Values estimated by a neural network for real and hypothetical materials:

ML-r2SCAN+rVV10 predicts that Ag(111) on MoB2(10−14) (rhombohedral MoB2 structure) (remark: this method failed a lab check) has a wetting angle of 30 °.
ML-r2SCAN+rVV10 gives the Ru(0001)/Ti2N(110) (anti-rutile structure) interface (remark: this method failed a lab check) a wetting angle of 73 °.
ML-r2SCAN+rVV10 predicts that the NiAl(110)/LaInO3(100) (orthorhombic perovskite structure) interface (remark: this method failed a lab check) has a wetting angle of 97 °.
ML-r2SCAN+rVV10 predicts that the CuZn(110)/B-ended YB2(0001) (aluminium diboride structure) interface (remark: this method failed a lab check) has a wetting angle of 0 °.
ML-r2SCAN+rVV10 gives the Pt(111)/N-ended TaN(0001) (tungsten carbide structure) interface (remark: this method failed a lab check) a wetting angle of 72 °.
ML-r2SCAN+rVV10 predicts that Co(0001) on Sb2O3(100) (valentinite structure) (remark: this method failed a lab check) has a wetting angle of 137 °.
ML-r2SCAN+rVV10 predicts that Ta(110) on PtSi(011) (MnP structure) (remark: this method failed a lab check) has a wetting angle of 70 °.
ML-r2SCAN+rVV10 predicts that Pt(111) on Si-ended Mo3Si(110) (A15 structure) (remark: this method failed a lab check) has a wetting angle of 0 °.